Task: estimate the ML-r2SCAN+U result for LiCuFeBO4 [P21212].
Answer: highest magnetic moment on any atom 3.65 μ_B

Task: estimate the ML-r2SCAN result for orthorhombic Ir<sub>4</sub>AgPd<sub>3</sub> [Pmmm].
Answer: solar absorptance α<sub>s</sub> (opaque) 21.3 %

Task: estimate the ML-r2SCAN+rVV10 result for trigonal Si<sub>3</sub>C<sub>4</sub> [P321].
Answer: estimated SOC-corrected band gap 1.47 eV

Q: What does ML-r2SCAN shifted to the HSE06 gap give for Ni2HoTaO6 [Fm-3m]?
A: The Abbe number is 31.1.